# Neural-network predictions for materials that may not exist (not calculations)

| Compound | Symmetry | System | Method | Workfunction [eV] |
|---|---|---|---|---|
| Ti5Sn | P-62m | (10-10) surface | ML-r2SCAN | 4.05 |